Estimated by a model fitted to DFT

- La (111)/MnP-structured NiGe (111) interface: surrogate r2SCAN+rVV10 (remark: this method has passed no lab check, and failed one on pairs that react) work of separation W_sep 2.7 J/m2
- Fm-3m Al(111) on I-42d CuInS2(103): surrogate r2SCAN+rVV10 (remark: this method failed a lab check: work of separation) work of separation W_sep 1.25 J/m2
- tetragonal BaNb7O9 (001)/cubic CaTe (100) interface: surrogate r2SCAN+rVV10 (remark: this method failed a lab check: work of separation) work of separation W_sep 0.59 J/m2
- trigonal Se (10-10)/antifluorite Na2Te (111) interface: surrogate r2SCAN+rVV10 work of separation W_sep 0.34 J/m2
- Fm-3m Au(111) on Pm-3m SrMg(100): surrogate r2SCAN+rVV10 work of separation W_sep 2.65 J/m2
- monoclinic Bi2O3 (010)/tetragonal CuGaS2 (101) interface: surrogate r2SCAN+rVV10 work of separation W_sep 0.4 J/m2
- bcc Na (110)/cubic NaCl (110) interface: surrogate r2SCAN+rVV10 (remark: this method failed a lab check: work of separation) work of separation W_sep 0.25 J/m2
- cubic BaNbO3 (100)/orthorhombic SrNbO3 (010) interface: surrogate r2SCAN+rVV10 work of separation W_sep 2.9 J/m2
- Rh (001)/rock salt-structured LiCl (001) interface: surrogate r2SCAN+rVV10 (remark: this method failed a lab check: a work of adhesion's change between two substrates) work of separation W_sep 0.64 J/m2
- orthorhombic TiSi (110)/rhombohedral GaF3 (01-12) interface: surrogate r2SCAN+rVV10 (remark: this method failed a lab check: work of separation) work of separation W_sep 1.2 J/m2
- HfO2 (010) (Pbca)/orthorhombic CsCuO (100) interface: surrogate r2SCAN+rVV10 work of separation W_sep 1.29 J/m2
- tetragonal TaAs (103)/tetragonal PaAs2 (001) interface: surrogate r2SCAN+rVV10 work of separation W_sep 1.1 J/m2
- cubic Ir (100)/hexagonal K3Sb (0001) interface: surrogate r2SCAN+rVV10 (remark: this method failed a lab check: work of separation) work of separation W_sep 1.68 J/m2
- I4/mmm MoSi2(001) on Fm-3m RbCl(100): surrogate r2SCAN+rVV10 (remark: this method failed a lab check: work of separation) work of separation W_sep 0.39 J/m2
- Cr (110)/lithium niobate-structured LiTaO3 (11−20) interface: surrogate r2SCAN+rVV10 (remark: this method failed a lab check: a work of adhesion's change between two substrates) work of separation W_sep 2.08 J/m2
- hexagonal Ti3Se4 (10-10)/trirutile Bi2MgO6 (110) interface: surrogate r2SCAN+rVV10 (remark: this method failed a lab check: work of separation) work of separation W_sep 4.33 J/m2
- tetragonal CoSn2 (110)/tetragonal BiOI (001) interface: surrogate r2SCAN+rVV10 (remark: this method failed a lab check: work of separation) work of separation W_sep 0.32 J/m2
- fcc Cu (100)/SiO2 (001) (P43212) interface: surrogate r2SCAN+rVV10 (remark: this method failed a lab check: work of separation) work of separation W_sep 1.88 J/m2
- hexagonal Zr5Al3C (10-11)/tetragonal Nd2O2Te (103) interface: surrogate r2SCAN+rVV10 (remark: this method failed a lab check: work of separation) work of separation W_sep 1.71 J/m2
- L12 ThRh3 (100)/tetragonal Co2B (110) interface: surrogate r2SCAN+rVV10 work of separation W_sep 4.68 J/m2
- Pm-3m ZrRh3(110) on Im-3m Ra(100): surrogate r2SCAN+rVV10 work of separation W_sep 2.43 J/m2
- Co (0001)/rock salt-structured NbN (110) interface: surrogate r2SCAN+rVV10 (remark: this method has passed no lab check, and failed one on pairs that react) work of separation W_sep 3.79 J/m2
- cubic Ir (111)/fcc Ni (111) interface: surrogate r2SCAN+rVV10 work of separation W_sep 4.88 J/m2
- orthorhombic YSi (001)/orthorhombic TcP3 (100) interface: surrogate r2SCAN+rVV10 (remark: this method failed a lab check: work of separation) work of separation W_sep 2.04 J/m2